Estimates, from a fitted model

Columns: ML-estimated volume per atom [Å³]; ML-estimated melting point [K]; ML-estimated Debye temperature [K]; ML-estimated formation enthalpy [eV per atom]; ML-estimated thermal conductivity [W/(cm K)]
CuH7O5SBrN2, 10.3, 516, 310, -0.78, 0.0135
AsH6C2SeBrO5, 12.0, 443, 240, -0.72, 0.0129
BaCa2, 50, 988, 170, -0.05, 0.243
Sr3Co(SeS3)4, 24, 802, 230, -0.8, 0.0098
H8Pr0.95Nd0.05C2NCl4O, 13.9, 547, 240, -1.0, 0.0099
V2.7Zr0.3Se4, 18.7, 1589, 300, -1.0, 0.0199
DyB5IO11, 13.6, 1234, 410, -2.6, 0.0288
H6NiTeO7, 8.5, 753, 440, -1.1, 0.0202